These calculated values have been blurred a little, so none is exact.

According to approximate r²SCAN, the three-dimensional migration energy for Na migration by the vacancy mechanism in CaF2 (Fm-3m, fluorite-type, on Ca's site, paired with a vacancy of Ca, charge -3) (remark: The guest and the vacancy have formal charges of one sign, so they may repel, and be kept together only by the definition) equals 1.8 eV.
Approximate r2SCAN+rVV10 with HSE06 band edges | a vertical magnesium hydroxide/tin disulfide heterostructure of monolayers (remark: unreliable, as it has next to no gap) | conduction band step from SnS<sub>2</sub> to Mg(OH)<sub>2</sub> | 3.71 eV
The (2+/0) CTL above the VBM that approximate r²SCAN assigns to substitutional Se on the As site adjacent to substitutional Sn on the Ga site (Se<sub>As</sub>–Sn<sub>Ga</sub>) in zinc-blende GaAs (F-43m) is 0.50 eV.
If approximate r²SCAN is used for Li on Al's site next to Mg on Al's site in wurtzite AlN (P63mc), the resulting association energy for (Li<sub>Al</sub>–Mg<sub>Al</sub>)<sup>-</sup> formed from Li<sub>Al</sub><sup>0</sup> + Mg<sub>Al</sub><sup>-</sup> (positive if bound) is 0.21 eV.
Approximate r²SCAN puts the grain boundary segregation energy per defect for a (10-12) grain boundary in ruthenium containing a monovacancy at its compressed site at about -1.72 eV.
If approximate r2SCAN+rVV10 is used for the hexagonal lead iodide (0001) [4H polytype]/orthorhombic strontium bismuth tantalate (100) interface, the resulting work per unit area to separate the interface into two free surfaces is about 0.02 J m⁻².
